compound & symmetry & functional & estimated band gap [eV] \\
\hline
Rh2Pt3Al3Sr8O24 & Cmme, orthorhombic & ML-r2SCAN meta-GGA & 0.00 \\
CaPt11Ge24 & P2/m, monoclinic & ML-r2SCAN meta-GGA & 0.00 \\
RuCd8Cu16Si7Te16S16 & P2, monoclinic & ML-r²SCANh & 1.11 \\
Pd2Zn3F10 & R-3, rhombohedral & ML-r2SCAN meta-GGA & 1.90 \\
Sr6SPt & P-31c, trigonal & ML-r2SCAN meta-GGA & 0.00 \\
PdRb4O4 & P3, trigonal & ML-r2SCAN meta-GGA & 0.56 \\
Pt3Cu2 & Immm, orthorhombic & ML-r2SCAN meta-GGA & 0.00 \\
CdLa2O5 & C2/m, monoclinic & ML-r²SCAN+U & 2.60 \\
Bi2In2V2Ca3O14 & Cmcm, orthorhombic & ML-rev-vdW-DF2 & 2.73 \\
LuTi2In4 & I4/mmm & ML-r2SCAN meta-GGA & 0.00 \\
Sb4S2Se & R-3m & ML-r2SCAN meta-GGA & 0.00 \\
GaCs6H2Br3F6 & Cc, monoclinic & ML-r²SCAN+rVV10 & 4.46 \\